All values below are estimates from a machine-learned model of what the named method would give, not calculations or measurements. Some random noise has been added.

The short answer is that the surrogate DFT-HSE06 binding energy (neutral defects, energy released on pairing) for Ca on Ti's site next to interstitial Mo in anatase TiO2 (I41/amd) is 4.1 eV.
The entry for lithium incorporated on the zinc sublattice neighboring hydrogen at an interstitial site (Li_Zn–H_i) in zinc blende ZnTe records the surrogate DFT-HSE06 E_bind (positive = bound) for neutral defects as 2.5 eV.
Based on surrogate DFT-HSE06, the association energy (isolated defects minus complex) for neutral pair from neutral constituents for Va_C–Sb_Si in 4H-carborundum (P6_3mc, No. 186) is estimated at 3.0 eV.
In this work, the binding energy (positive if they attract) (between neutral defects) for the P_{Si}-Fe_{i} associate in hafnon (HfSiO4) at the surrogate DFT-HSE06 level is about 0.5 eV.
What does surrogate DFT-HSE06 give for the E_bind for neutral pair from neutral constituents (positive means attraction) of a defect pair of a Cl atom occupying an As lattice site and a Mg atom occupying an In lattice site in CuAu-type In0.5Ga0.5As (atomically ordered alloy)? 1.6 eV.
Surrogate DFT-HSE06 puts the binding energy of the complex (energy cost of separating the pair) for neutral pair from neutral constituents for Mn on B's site next to W on B's site in BN (F-43m) at about 0.98 eV.
The short answer is that the surrogate DFT-HSE06 binding energy for neutral defects (energy released on pairing) for P on N's site next to interstitial Nb in h-BN (P63/mmc) is about 1.1 eV.
Result for a substitutional nitrogen impurity at the phosphorus site paired with a fluorine interstitial defect in zinc-blende indium phosphide (F-43m), surrogate DFT-HSE06 level, Eb (neutral pair from neutral constituents, > 0 is attractive): 0.98 eV.
For Mo at the W position complexed with a C interstitial defect (Mo_W–C_i) in 2H-WSe2, surrogate DFT-HSE06 gives the E_bind (positive = bound) for neutral pair from neutral constituents as about 0.71 eV.
Checked the surrogate DFT-HSE06 pair binding energy (> 0 is attractive) for neutral pair from neutral constituents for interstitial cobalt paired with oxygen-site selenium in ferroelectric orthorhombic HfO2 and got 0.4 eV.
For the first-neighbour pair formed by one Ti atom in place of a host W atom and C at a site normally held by W in WS2 monolayer, the surrogate DFT-HSE06 association energy (energy released on pairing, with all species neutral) is 1.1 eV.
Surrogate DFT-HSE06 puts the binding energy (positive if they attract) (between neutral defects) for the Zn_i-Al_Sc complex in cubic Sc2O3 (Ia-3, #206) at about 1.40 eV.
